Machine-learning estimates, not calculations

According to ML-predicted r²SCAN+rVV10, orthorhombic BaH₂ (001) on a wurtzite CuI (10-10) substrate has a work of separation of 0.99 J/m^2.
At the ML-predicted r²SCAN+rVV10 level, cubic TlBr (110) on an orthorhombic SrZrO₃ (010) substrate shows a work of separation of 0.75 J/m^2.